# A fitted model's guesses for possibly hypothetical materials (not simulated directly)

trigonal CaMg2As2(10-11)/fcc Au(111) stack / ML-r2SCAN+rVV10 (remark: this method failed a lab check) / work of interfacial separation 1.3 J m-2
trigonal Nd2O2Se(01-11)/tetragonal La2O2Te(101) stack / ML-r2SCAN+rVV10 (remark: this method failed a lab check) / work of interfacial separation 0.8 J m-2
Pm-3m RuAl(100) on F-43m TiNiSn(110) / ML-r2SCAN+rVV10 (remark: this method failed a lab check) / work of interfacial separation 4.9 J m-2
tetragonal NbPd3(001)/trigonal SnS2(0001) stack / ML-r2SCAN+rVV10 (remark: this method failed a lab check) / work of interfacial separation 2.9 J m-2
cubic Laves phase YNi2(100)/cubic Li2AgSb(100) stack / ML-r2SCAN+rVV10 (remark: this method failed a lab check) / work of interfacial separation 2.1 J m-2
orthorhombic MoO3(100)/tetragonal La2O2Te(101) stack / ML-r2SCAN+rVV10 (remark: this method failed a lab check) / work of interfacial separation 0.8 J m-2
orthorhombic SrZrO3(010)/hexagonal AcBr3(10-10) stack / ML-r2SCAN+rVV10 (remark: this method failed a lab check) / work of interfacial separation 0.6 J m-2
TaN(10-10) [P-6m2]/orthorhombic Ru2Si(001) stack / ML-r2SCAN+rVV10 (remark: this method failed a lab check) / work of interfacial separation 2.5 J m-2
P63/mmc Mg(0001) on P-6m2 WC(10-11), fit 2 / ML-r2SCAN+rVV10 (remark: this method failed a lab check) / work of interfacial separation 2.6 J m-2
orthorhombic InS(101)/hexagonal Cr2AlC(0001) stack / ML-r2SCAN+rVV10 (remark: this method failed a lab check) / work of interfacial separation 3.1 J m-2
R-3m Cs2O(0001) on I-42d AgGaTe2(110) / ML-r2SCAN+rVV10 (remark: this method failed a lab check) / work of interfacial separation 0.4 J m-2
tetragonal Ca4As2O(001)/orthorhombic GeSe(100) stack / ML-r2SCAN+rVV10 (remark: this method failed a lab check) / work of interfacial separation 0.7 J m-2
cubic SrF2(111)/perovskite YScO3(100) stack / ML-r2SCAN+rVV10 (remark: this method failed a lab check) / work of interfacial separation 1.2 J m-2
cubic TmAu(110)/rhombohedral Fe2O3(01-12) stack / ML-r2SCAN+rVV10 (remark: this method failed a lab check) / work of interfacial separation 3.0 J m-2
C2/c LaNbO4(22-1) on P-3m1 ThCu2P2(0001) / ML-r2SCAN+rVV10 (remark: this method failed a lab check) / work of interfacial separation 0.9 J m-2
Pm-3m VIr3(100) on P-4m2 AlGaAs2(001) [zincblende (100)] / ML-r2SCAN+rVV10 (remark: this method failed a lab check) / work of interfacial separation 3.1 J m-2